Estimates, from a fitted model

ML-estimated band gap [eV]
AlAgSnS4, 2.32
Cr2Cd0.06Fe0.94Se4, 0.64
Si1.85Ge0.15NCl5, 6.16
InAs0.23Sb0.77, 0.13
Rb3AlAs2, 1.25
Hg2NF (Fm-3m, cubic), 2.13
Tl2GeSe4 (C2/m), 1.30
Na2GePdS4, 1.83
Rb2As2CdO7, 4.28
Ca2Ti4O9F2, 3.27
BaPrCu0.3Ag0.7S3, 2.24
GaSb0.23P0.77, 1.77
MnH6I6O20, 2.45
CuGa0.59In0.41Te2, 1.15
Ag0.99Cu0.01GaSe2, 1.75
Sn0.79Cu0.21Te, 0.33
Fe1.984P0.0023Se0.0072O3, 2.18
BaTePdF, 1.24
CsMg0.16W1.84O6, 3.38
Cs3HoO2, 1.32
Ga0.83Sb1.17Se0.3, 0.60
Ag4.95CsNa0.05Te3, 0.67
Ge0.75Sn0.25S2, 3.10
GaBiSeH4, 1.93
Cs1.85K0.15NaVCl6, 2.61
BaLaNaS3, 3.39
Na11H4Cl4I2, 4.56
Ba2La0.8Nd0.2NbO6, 3.97
Na3BiSe4, 1.44
AgIn0.06Ga0.94Te2, 1.27
KEr2Cu3Se5 (Cmcm, orthorhombic), 1.77
LiV(PS3)2, 1.46